# Properties predicted by machine learning for known or invented materials (not calculations)

[ML-r²SCAN with HSE06 band edges] BaZn₃O₄ (space group P4̄3m), O monovacancy (remark: further charges may be stable): (0/-1) charge transition level above the VBM = 2.96 eV
[ML-r²SCAN+rVV10] Zr2Zn3Ag10Br12Cl12 (space group Aea2): shear modulus μ = 6.9 GPa